Machine-learning estimates, not calculations

formula  space group  case  theory  result
wurtzite GaN  P63mc  Ba on Ga's site next to Ge on Ga's site  surrogate HSE06 hybrid DFT  pairing energy for neutral pair from neutral constituents (energy cost of separating the pair) 2.81 eV
HfO2  Pca21  N on O's site next to a vacancy of O  estimated HSE06 hybrid DFT  pairing energy for N_{O}^- + V_{O}^+ -> (N_{O}–V_{O})^0 (energy cost of separating the pair) 0.42 eV
zinc-blende InP  #216  C_{P}-Cl_{P} complex  ML-estimated HSE06 hybrid DFT  pairing energy for C_{P}^- + Cl_{P}^2+ -> (C_{P}–Cl_{P})^+ (energy cost of separating the pair) 0.6 eV
diamond cubic Si  -  Au_{Si}-Cl_{Si} complex  estimated HSE06 hybrid DFT  pairing energy for neutral pair from neutral constituents (energy cost of separating the pair) 2.66 eV
hexagonal BN  -  Ca_{B}-V_{B} complex  ML-HSE06 hybrid DFT  pairing energy for Ca_{B}^+ + V_{B}^0 -> (Ca_{B}–V_{B})^+ (energy cost of separating the pair) 4.65 eV
ceria (CeO2)  Fm-3m  interstitial Mn next to interstitial Ni  ML-estimated HSE06 hybrid DFT  pairing energy for Mn_{i}^- + Ni_{i}^0 -> (Mn_{i}–Ni_{i})^- (energy cost of separating the pair) 0.66 eV
corundum (Al2O3)  -  Na_{Al}-Sn_{Al} complex  ML-predicted HSE06 hybrid DFT  pairing energy for Na_{Al}^0 + Sn_{Al}^+ -> (Na_{Al}–Sn_{Al})^+ (energy cost of separating the pair) 0.47 eV
4H-SiC  -  Cu_{C}-C_{i} complex  ML-predicted HSE06 hybrid DFT  pairing energy for neutral pair from neutral constituents (energy cost of separating the pair) 3.47 eV
monoclinic ZnGaInO4  #10  Cd_{Ga}-Li_{Zn} complex, compositionally ordered alloy  ML-HSE06 hybrid DFT  pairing energy for Cd_{Ga}^0 + Li_{Zn}^+ -> (Cd_{Ga}–Li_{Zn})^+ (energy cost of separating the pair) 0.41 eV
bixbyite In2O3  #206  Ti_{In}-Ti_{In} complex  surrogate HSE06 hybrid DFT  pairing energy for neutral pair from neutral constituents (energy cost of separating the pair) -0.25 eV
beta-Si3N4  #176  Na_{Si}-Se_{N} complex  estimated HSE06 hybrid DFT  pairing energy for Na_{Si}^+ + Se_{N}^+ -> (Na_{Si}–Se_{N})^2+ (energy cost of separating the pair) 1.3 eV
α-quartz GeO2  -  Nb_{Ge}-V_{O} complex  estimated HSE06 hybrid DFT  pairing energy for Fermi energy at the conduction band edge (energy cost of separating the pair) 0.35 eV
monoclinic ZrO2  #14  N_{O}-Co_{i} complex  ML-estimated HSE06 hybrid DFT  pairing energy for N_{O}^- + Co_{i}^0 -> (N_{O}–Co_{i})^- (energy cost of separating the pair) 0.27 eV
CuAu-I ordered GaInAs2  #115  Ca_{Ga}-As_{i} complex, compositionally ordered alloy  ML-HSE06 hybrid DFT  pairing energy for Fermi energy at the valence band edge (energy cost of separating the pair) 0.9 eV
cubic ZnTe  -  C_{Zn}-Mn_{Zn} complex  ML-predicted HSE06 hybrid DFT  pairing energy for C_{Zn}^2+ + Mn_{Zn}^0 -> (C_{Zn}–Mn_{Zn})^2+ (energy cost of separating the pair) 0.22 eV
diamond (C)  -  Sc_{C}-Ni_{i} complex  ML-estimated HSE06 hybrid DFT  pairing energy for Fermi energy at the valence band edge (energy cost of separating the pair) 1.91 eV
anatase (TiO2)  -  Ca_{Ti}-V_{Ti} complex  ML-HSE06 hybrid DFT  pairing energy for neutral pair from neutral constituents (energy cost of separating the pair) 1.21 eV
rock-salt MgO  -  pair made of a N dopant on an O site and vanadium in an interstitial position  ML-predicted HSE06 hybrid DFT  pairing energy for N_{O}^- + vanadium_{i}^0 -> (N_{O}–vanadium_{i})^- (energy cost of separating the pair) 0.47 eV
α-quartz SiO2  -  Nb_{Si}-V_{Si} complex  estimated HSE06 hybrid DFT  pairing energy for Nb_{Si}^0 + V_{Si}^4- -> (Nb_{Si}–V_{Si})^4- (energy cost of separating the pair) 1.85 eV
beta-Ga2O3  C2/m  La on Ga's site next to interstitial Ga  ML-predicted HSE06 hybrid DFT  pairing energy for La_{Ga}^0 + Ga_{i}^+ -> (La_{Ga}–Ga_{i})^+ (energy cost of separating the pair) 0.27 eV
monoclinic ZrHfO4  #7  B_{Hf}-Sr_{Hf} complex, compositionally ordered alloy  ML-estimated HSE06 hybrid DFT  pairing energy for Fermi level at the host's own trapped hole's level (energy cost of separating the pair) 0.7 eV
wurtzite BeO  P63mc  Re on Be's site next to interstitial Co  surrogate HSE06 hybrid DFT  pairing energy for Re_{Be}^0 + Co_{i}^+ -> (Re_{Be}–Co_{i})^+ (energy cost of separating the pair) 1.15 eV
rhombohedral AlLaO3  -  Y_{La}-K_{i} complex  estimated HSE06 hybrid DFT  pairing energy for neutral pair from neutral constituents (energy cost of separating the pair) 0.15 eV